# Output of a DFT surrogate (not calculations)

When amorphous SiO2/HfO2 with an oxide layer of 75% Zr and 25% Mo is calculated with ML-r2SCAN (remark: a learned potential made the glass; this method failed a lab check; the HfO2 is largely crystalline), the ΔVt is -0.143 V.
We ran ML-r2SCAN with HSE06's shift on non-crystalline Te0.75Hf0.16W0.09O2.09 (remark: a learned potential made the glass; this method failed a lab check) and found that its estimated Tauc gap is 3.63 eV.
We ran ML-r2SCAN+rVV10 on the CsSBr3 (112) surface in I4/mmm (from the bulk band edges) and found that its ionization potential is 6.04 eV.
When Li2Si2O5 in P21 is calculated with ML-r2SCAN (remark: without LO-TO splitting), the top zone-centre optical mode is 1144 cm^-1.
We ran ML-r2SCAN on VPt2 on InGaP2(001) and found that its energy per unit interface area is 0.59 J m-2.
We ran ML-r2SCAN+rVV10 on Au2(O2)F6 in Ibam (remark: without LO-TO splitting) and found that its top zone-centre optical mode is 1247 cm^-1.
When Li5ReO6 in C2/m is calculated with ML-r2SCAN, the static dielectric constant κ is 21.7.
We ran ML-r2SCAN on Al3V4In3O16 in Pmn2_1 and found that its ε_elec from r2SCAN is 4.94.
We ran ML-r2SCAN on KSc5S8 in C2/m and found that its hole mass is 0.88 mₑ.
We ran ML-r2SCAN on Sc3Ta3Co7Si10 in I-42m and found that its estimated band-gap energy is 0.00 eV.
When a film of Al3Sc(111) on Ta2O5(111) is calculated with ML-r2SCAN+rVV10 with HSE06 band edges, the φBn is 0.61 eV.
We ran ML-HSE06 + spin-orbit coupling on the Si0.90625Ge0.09375/Si0.125Ge0.875 interface on Si0.71875Ge0.28125(001) (remark: this method failed a lab check) and found that its valence band offset Ev(Si0.90625Ge0.09375) − Ev(Si0.125Ge0.875) is -0.73 eV.
When Au2Ga on ZnTe(110) is calculated with ML-r2SCAN, the energy per unit interface area is 0.50 J m-2.
When YAg3F7 in Cm is calculated with ML-r2SCAN (remark: without LO-TO splitting), the top zone-centre optical mode is 449 cm^-1.
When hexagonal Co(10-10) on rhombohedral Sb2TeSe2(0001) is calculated with ML-r2SCAN+rVV10 with HSE06 band edges (remark: this method failed a lab check), the φBn is -0.15 eV.
We ran ML-r2SCAN+rVV10 on C6H4HgN4S2 in C2/c and found that its hole mass is 4.1 mₑ.
We ran ML-r2SCAN on amorphous B55N40C5 at 3.114 g/cm³ (remark: a learned potential made the glass) and found that its static relative permittivity is 9.9.
We ran ML-r2SCAN on crystalline NbTa on an a-Al2O3 substrate, interfacial oxygen 7 nm⁻² (remark: a learned potential made the glass; this method failed a lab check) and found that its eWF is 4.24 eV.
When the BaTiO3/La0.5Bi0.5ScO3 interface on SrGeO3(001) is calculated with an ML model of a dielectric-dependent hybrid + spin-orbit coupling (remark: this method failed a lab check), the valence band offset Ev(BaTiO3) − Ev(La0.5Bi0.5ScO3) is -0.85 eV.
We ran ML-r2SCAN on non-crystalline Y0.62Ta0.38O1.88 (remark: a learned potential made the glass) and found that its static relative permittivity is 19.6.
We ran ML-r2SCAN+rVV10 with HSE06 band edges on a film of La(001) on brookite-structured TiO2(110) and found that its φBn is 0.23 eV.
We ran ML-r2SCAN on Y2ThRu2 in C2/c and found that its bare plasma frequency ωpl is 2.31 eV.
We ran ML-r2SCAN+rVV10 on Y5Sc5Ag2Se16 in C2/c (at 300 K) and found that its kL (no isotope scattering) is 0.98 W/m·K.
We ran ML-r2SCAN+rVV10 on the Pd2SbTe2 homobilayer (remark: this method failed a lab check) and found that its interlayer separation energy is 0.591 J m-2.